Machine-learning estimates, not calculations

{"compound": "TiC(100) (Fm3̄m)/CoSi(110) (P2₁3)", "method": "surrogate r²SCAN+rVV10", "work of separation (WoS) [J/m2]": 2.61}